Approximate values from a learned model for real and hypothetical materials

Task: estimate the ML-r2SCAN meta-GGA result for intermetallic YZrMn<sub>4</sub> [F-43m].
Answer: R at λ = 633 nm 55.4 %

Task: estimate the ML-r2SCAN meta-GGA result for InCo3Ir3O4 [P3m1].
Answer: R at λ = 633 nm 47.4 %

Task: estimate the ML-r2SCAN meta-GGA result for intermetallic NbNi<sub>2</sub>Pd [Pmmn].
Answer: R at λ = 633 nm 59.0 %

Q: What does ML-r2SCAN meta-GGA give for intermetallic PtIr<sub>3</sub>Zn [C2/m]?
A: The R at λ = 633 nm is 71.0 %.

Q: What does ML-r2SCAN meta-GGA give for the scandium tungsten carbide ScWC<sub>2</sub> [R-3m]?
A: The R at λ = 633 nm is 41.8 %.

Task: estimate the ML-r2SCAN meta-GGA result for intermetallic Ru<sub>2</sub>PdRh<sub>3</sub> [P4/mmm].
Answer: R at λ = 633 nm 79.9 %

Task: estimate the ML-r2SCAN+rVV10 result for intermetallic Dy<sub>3</sub>VBi<sub>5</sub> [P6<sub>3</sub>/mcm].
Answer: R at λ = 633 nm 53.9 %

Q: What does ML-r2SCAN meta-GGA give for La2MgCr [P4/mmm]?
A: The R at λ = 633 nm is 57.9 %.

Task: estimate the ML-r2SCAN+rVV10 result for CdGe<sub>8</sub>Se<sub>2</sub> [P-3m1].
Answer: R at λ = 633 nm 38.9 %

Task: estimate the ML-r2SCAN meta-GGA result for Ba2Pd6AgP [R-3m].
Answer: R at λ = 633 nm 49.5 %

Q: What does ML-r2SCAN meta-GGA give for intermetallic Ti<sub>4</sub>GaSn [C2/m]?
A: The R at λ = 633 nm is 53.9 %.

Q: What does ML-r2SCAN meta-GGA give for intermetallic YNi<sub>3</sub>Mg<sub>3</sub> [I4/mmm]?
A: The R at λ = 633 nm is 61.5 %.

Task: estimate the ML-r2SCAN meta-GGA result for intermetallic Sc<sub>2</sub>Ni<sub>4</sub>In<sub>3</sub> [Amm2].
Answer: R at λ = 633 nm 52.8 %

Q: What does ML-r2SCAN meta-GGA give for intermetallic Y<sub>3</sub>Zn<sub>2</sub>Ga<sub>9</sub> [Immm]?
A: The R at λ = 633 nm is 62.7 %.

Task: estimate the ML-r2SCAN meta-GGA result for intermetallic Au<sub>3</sub>Cu<sub>2</sub>Mg<sub>2</sub> [C2/m].
Answer: R at λ = 633 nm 81.3 %

Q: What does ML-r2SCAN meta-GGA give for the calcium scandium zirconium arsenide Ca<sub>3</sub>ScZr<sub>2</sub>As<sub>6</sub> [C2/m]?
A: The R at λ = 633 nm is 42.2 %.

Task: estimate the ML-r2SCAN meta-GGA result for Sc3Ta9MnIr4Ru6 [P4/mmm].
Answer: R at λ = 633 nm 52.2 %

Task: estimate the ML-r2SCAN meta-GGA result for intermetallic La<sub>3</sub>Rh<sub>4</sub>Ti<sub>4</sub> [I-43m].
Answer: R at λ = 633 nm 55.3 %

Task: estimate the ML-r2SCAN meta-GGA result for Y₂Ir₅ZnB₂ [P4/mbm, no. 127].
Answer: R at λ = 633 nm 51.1 %

Q: What does ML-r2SCAN meta-GGA give for intermetallic TaTi<sub>3</sub> [R-3m]?
A: The R at λ = 633 nm is 56.0 %.

Task: estimate the ML-r2SCAN meta-GGA result for intermetallic Sc<sub>2</sub>PtAuGa<sub>4</sub> [Amm2].
Answer: R at λ = 633 nm 54.8 %

Task: estimate the ML-r2SCAN meta-GGA result for Ba<sub>2</sub>CaMg<sub>4</sub>Ga<sub>8</sub>Pb [Cmc2<sub>1</sub>].
Answer: R at λ = 633 nm 61.4 %

Q: What does ML-r2SCAN meta-GGA give for Ta2VAl9 [Pmc21]?
A: The R at λ = 633 nm is 54.2 %.

Task: estimate the ML-r2SCAN meta-GGA result for intermetallic ErPdAl<sub>2</sub> [Cmcm].
Answer: R at λ = 633 nm 57.2 %